At the ML-r2SCAN+U and HSE06 level, NiMo2O6 in P4_2/mnm, #136 shows a total integrated IR intensity of 16836 km/mol.
According to ML-r2SCAN+rVV10 with HSE06 band edges, Si_{Ti} in Ba2TiSe4 in P2_1/m, #11 (in the growth that favours it most) (remark: further charges may be stable) has a defect formation energy of the +2 charge state for E_F at the valence band edge of 0.27 eV.
According to ML-r2SCAN meta-GGA, Y2Rh5Co2Sb in P4/mbm has an interband part of Im ε(ω) at a photon energy of 1 eV of 36.6.
At the ML-r2SCAN+U level, ZnNi4O5 in I4/m, #87 shows an energetic preference for ferromagnetism over the lowest-lying alternative ordering of -98 meV per magnetic atom.
According to ML-r2SCAN+rVV10 shifted to the HSE06 gap, Li2MgF4 in Pbam, #55 has a photon energy at which the direct absorption coefficient reaches 10 μm⁻¹ of 10.42 eV.
According to ML-r2SCAN+rVV10, SrScBi2 in R-3m has an E-modulus of 43.2 GPa.
According to ML-r2SCAN meta-GGA, BaPd2In in P6_3/mmc, #194 has a Fermi-level DOS including spin-orbit effects of 0.473 per eV per atom.
At the ML-r2SCAN+rVV10 level, amorphous La-Hf-O-N (cation ratio La:Hf = 65:35, N/(N+O) = 0.31) (remark: a learned potential made the glass) shows an average bond length d_avg of 2.367 angstrom.
According to ML-r2SCAN meta-GGA, Ni2PdCu in P4/mmm, #123 has a V/N of 12.0 Å3/atom.
According to ML-r2SCAN+rVV10, Yb5Ag2Bi5 in C2/m, #12 has a Pugh's ratio B/G of 2.10.
At the ML-r2SCAN meta-GGA level, Ba6IrSr2 in Cm, #8 shows a Poisson's ratio ν of 0.261.
At the ML-r2SCAN+rVV10 level, MoP2(010) (Cmc2_1) on Pt2Ge3(100) (Pnma) shows a smallest cross-interface atomic separation of 2.28 angstrom.